These notes report only estimates from a machine-learned model of what the named methods would give, not calculations or measurements. Some random noise has been added.

System: the complex formed by the ruthenium interstitial and the boron interstitial (Ruᵢ–Bᵢ) in zinc-blende Si₀.₅Ge₀.₅ (ordered alloy); functional: ML-predicted HSE06; Eb for neutral pair from neutral constituents (energy cost of separating the pair): 1.80 eV.
Density functional theory with ML-predicted HSE06 puts the binding energy (positive if they attract) (between neutral defects) for the F interstitial paired with B at a substitutional site in diamond-cubic germanium (Fd-3m, #227) at 0.64 eV.
ML-predicted HSE06 | Zn on Ge's site next to interstitial Ni in zinc-blende SiGe (F-43m, an ordered alloy) | binding energy (positive if they attract) (between neutral defects) | about 1.9 eV
As for the vacancy-centred SnGa2V cluster in Ge (remark: all defects neutral), the total cluster binding energy with ML-predicted HSE06 comes out at about 2.1 eV.
Question: For a vacancy with three Sb and one Si on neighbouring lattice sites in α-Ge, what is the total binding energy (neutral cluster relative to all its separate neutral parts, positive if bound) in ML-predicted HSE06? Answer: 4.8 eV.
